Machine-learning estimates, not calculations

At the estimated r2SCAN+rVV10 level, a monoclinic Sr2B2O5(001)/tetragonal NdOBr(001) stack shows a work of separation of 0.34 J/m².

According to estimated r2SCAN+rVV10, an orthorhombic Mo2C(101)/body-centered cubic Li(100) stack has a work of separation of 2.52 J/m².

At the estimated r2SCAN+rVV10 level, Fm-3m Fe3Al(100) on Pnma NiGe(001) shows a work of separation of 3.63 J/m².

According to estimated r2SCAN+rVV10, a cubic TmAu(100)/cubic Ge(100) stack (remark: this method failed a lab check: work of separation) has a work of separation of 2.63 J/m².

According to estimated r2SCAN+rVV10, I4/mmm In(110) on R3m GeTe(11-20) (remark: this method failed a lab check: work of separation) has a work of separation of 0.75 J/m².

According to estimated r2SCAN+rVV10, Fddd TiSi2(010) on Im-3m Li(111) has a work of separation of 2.02 J/m².

At the estimated r2SCAN+rVV10 level, a GaSe(0001) (P63/mmc)/cubic Rb2TeCl6(110) stack shows a work of separation of 0.16 J/m².

At the estimated r2SCAN+rVV10 level, a rhombohedral perovskite LaCuO3(11-20)/AlB2-type ThNi2(10-10) stack shows a work of separation of 5.89 J/m².

According to estimated r2SCAN+rVV10, a hexagonal TiB2(10-11)/cubic NbC(100) stack has a work of separation of 2.73 J/m².

According to estimated r2SCAN+rVV10, a cubic ScAl3(100)/face-centered cubic Pt(100) stack has a work of separation of 6.46 J/m².

According to estimated r2SCAN+rVV10, a tetragonal La2O2Te(101)/orthorhombic BaZnOS(110) stack has a work of separation of 1.34 J/m².

According to estimated r2SCAN+rVV10, a hexagonal MoC(10-10)/MgCu2-type YPt2(110) stack has a work of separation of 3.67 J/m².